Estimates, from a fitted model

ML-estimated highest Γ-point phonon frequency [cm⁻¹]:
Na2O8PdS2 = 1200
thallium(III) arsenate = 890
Zr0.94Bi0.06O2 = 740
K2Rb12Cd3TeCl24 = 280
ZrCdS3 = 360
KNbS2O7 = 1100
ScNa2AgF6 = 550
K0.2Rb0.8Cl = 150